Machine-learning estimates, not calculations

[ML-estimated r²SCAN] zircon-type HfO4Si, interstitial vanadium diffusion, net charge 0: migration barrier = 0.84 eV
[ML-predicted r2SCAN] zinc-blende AlAs, diffusing Mo interstitials carrying total charge +3: diffusion barrier = 1.81 eV
[ML-predicted HSE06] ZnO, N on interstitial sites [+3], wurtzite: migration barrier = 1.55 eV
[ML-predicted r2SCAN] GaAs, Zr(i), q = 0, zinc-blende: rate-limiting migration barrier = 1.71 eV